Rough figures, taken from calculations and perturbed at random

With approximate HSE06, we obtain for the Hf_Al–Vac_O center in θ-Al₂O₃ in C2/m (remark: at or just beyond a band edge in HSE06) a trap level Et − Ev (-1/-3) of 6.73 eV.

Calculations on the Ca_Hf–F_O center in m-HfO₂ with approximate HSE06 (remark: the host may rearrange around Ca_Hf–F_O(+1)) yield a trap level Et − Ev (+1/-1) of 0.83 eV.